Estimates for ideal, clean interfaces

Within estimated r²SCAN+rVV10, fcc Au(111)/cubic RuAl(100) is found to have an interfacial work of separation of 3.3 J m⁻².
tetragonal Nb5Te4(110)/fcc Pb(110) was studied in estimated r²SCAN+rVV10, where its interfacial work of separation equals 0.61 J m⁻².
Within estimated r²SCAN+rVV10, R-3m KSmS2(10-14) on F-43m CdS(100) is found to have an interfacial work of separation of 0.75 J m⁻².
Ia-3 Ho2O3(100) on Fm-3m BaS(100) was studied in estimated r²SCAN+rVV10, where its interfacial work of separation equals 0.8 J m⁻².
Within estimated r²SCAN+rVV10, Pb(001) on MgCO3(10−14) (calcite structure) (remark: this method failed a lab check: a work of adhesion's change between two substrates) is found to have an interfacial work of separation of 0.32 J m⁻².
Within estimated r²SCAN+rVV10, Fm-3m Cu(100) on Pmc21 AlGaN2(010) [wurtzite (10-10)] (remark: this method failed a lab check: work of separation) is found to have an interfacial work of separation of 2.1 J m⁻².
hexagonal NbAu2(10-11)/cubic HfN(100) was studied in estimated r²SCAN+rVV10, where its interfacial work of separation equals 2.6 J m⁻².
Within estimated r²SCAN+rVV10, cubic VH2(110)/cubic GaAs(110) (remark: this method failed a lab check: work of separation) is found to have an interfacial work of separation of 1.52 J m⁻².
Within estimated r²SCAN+rVV10, Cmcm Pd3Te2(010) on Pm-3m CsBr(100) (remark: this method failed a lab check: work of separation) is found to have an interfacial work of separation of 0.41 J m⁻².
Pd(111) on B-ended YB2(0001) (aluminium diboride structure) was studied in estimated r²SCAN+rVV10 (remark: this method has passed no lab check, and failed one on pairs that react), where its interfacial work of separation equals 4.94 J m⁻².
Within estimated r²SCAN+rVV10, Pnma Sr2Si(100) on Fm-3m MgO(100) is found to have an interfacial work of separation of 0.36 J m⁻².
hcp Os(0001)/D03 LaMg3(111) was studied in estimated r²SCAN+rVV10, where its interfacial work of separation equals 3.32 J m⁻².